# Surrogate-model predictions for possibly hypothetical materials

When migration of the zirconium interstitial in HfZr2O6 in Pbca (ion charge: 2, path: the easiest) is calculated with ML-HSE06 on a learned potential's paths, the migration energy barrier is 1.82 eV.
We ran ML-HSE06 on a learned potential's paths on In migration by the vacancy mechanism in InVO4 in I41/a (charge: 3, path: the easiest) and found that its migration energy barrier is 2.15 eV.
We ran ML-r²SCAN on a learned potential's paths on V_{Pt} migration in TaPt2 in P6/mmm (path: the easiest) and found that its migration energy barrier is 1.39 eV.
We ran ML-r²SCAN on a learned potential's paths on migration of the sulfur interstitial in Zr2SeS2 in C2/m (path: the easiest) and found that its migration energy barrier is 0.87 eV.
When migration of the zinc interstitial in ZnCN2 in I-42d (ion charge: 2, path: the easiest) is calculated with ML-HSE06 on a learned potential's paths, the migration energy barrier is 0.15 eV.
When Ag migration by the vacancy mechanism in Ag2CaSiS4 in Pmn21 (charge: 1, path: the easiest) is calculated with ML-HSE06 on a learned potential's paths, the migration energy barrier is 0.35 eV.
When Ca migration by the interstitial mechanism in Ca3Ge2Te3S3 in F-43m (charge: 2, path: the easiest) is calculated with ML-r²SCAN+rVV10 on a learned potential's paths, the migration energy barrier is 0.75 eV.
When V_{O} migration in Dy8Si3GeN8O8 in R3m (ion charge: -2, path: the easiest) is calculated with ML-HSE06 on a learned potential's paths, the migration energy barrier is 0.98 eV.
We ran ML-HSE06 on a learned potential's paths on migration of the sulfur interstitial in C2S3 in C2/m (path: the easiest) and found that its migration energy barrier is 0.63 eV.
We ran ML-r²SCAN on a learned potential's paths on migration of the oxygen interstitial in Lu5Ge3O in I4/mcm (path: the easiest) and found that its migration energy barrier is 0.86 eV.
When V_{Zn} migration in ZnP2 in C2/c (ion charge: 2, path: the easiest) is calculated with ML-r²SCAN on a learned potential's paths, the migration energy barrier is 1.49 eV.
When F migration by the vacancy mechanism in Rh5O4(SeO3)2F3 in C2/m (charge: -1, path: the easiest) is calculated with ML-r²SCAN on a learned potential's paths, the migration energy barrier is 1.44 eV.